monoclinic Ag₂In₂Te₃S (space group C2), Tb-for-Ag substitution, in the growth that favours it most
functional: ML-r²SCAN+rVV10 with HSE06 band edges
remark: further charges may be stable
E_form (E_F at midgap): 2.48 eV

Ca3Ir4Si4 (space group Immm)
functional: ML-r2SCAN meta-GGA
formation energy per atom: -0.89 eV atom⁻¹

Ta3Re on an a-Al2O3 substrate
functional: ML-r2SCAN meta-GGA
remark: a learned potential made the glass
unrelaxed W_sep: 3.05 J/m2

Na4CuAgSb2 (space group Pmma)
functional: ML-r²SCAN+rVV10
formation energy per atom: -0.39 eV atom⁻¹